Estimated by a model fitted to DFT

4H-silicon carbide, nearest-neighbor Ga$_\text{Si}$–Re$_\text{Si}$ pair
functional: surrogate HSE06 hybrid DFT
binding energy (positive means attraction) for neutral defects: 2.18 eV

zinc-blende SiGe, nearest-neighbor Ba$_\text{Ge}$–Be$_\text{Si}$ pair, compositionally ordered alloy
functional: estimated HSE06 hybrid DFT
binding energy (positive means attraction) for Ba$_\text{Ge}^{1+}$ + Be$_\text{Si}^{2-}$ -> (Ba$_\text{Ge}$–Be$_\text{Si}$)$^{1-}$: 1.4 eV

monoclinic zirconium dioxide (P2$_1$/c), nearest-neighbor Sr$_\text{Zr}$–Zr$_\text{O}$ pair
functional: ML-predicted HSE06 hybrid DFT
binding energy (positive means attraction) for Sr$_\text{Zr}^{2-}$ + Zr$_\text{O}^{1+}$ -> (Sr$_\text{Zr}$–Zr$_\text{O}$)$^{1-}$: 1.24 eV

carbon (Fd$\bar{3}$m), nearest-neighbor B$_\text{C}$–Cr$_\text{C}$ pair
functional: ML-estimated HSE06 hybrid DFT
binding energy (positive means attraction) for B$_\text{C}^{1-}$ + Cr$_\text{C}^{0}$ -> (B$_\text{C}$–Cr$_\text{C}$)$^{1-}$: -0.33 eV